# ML estimates for possibly hypothetical materials (not simulated directly)

When Si₂CP (No. 148) is calculated with ML-r²SCAN, the cohesive energy (E_coh) is 5.18 eV atom⁻¹.
When KZnH₉C₂O₁₀ (No. 2) is calculated with ML-HSE, the normal-incidence reflectance below the band gap is 0.0422.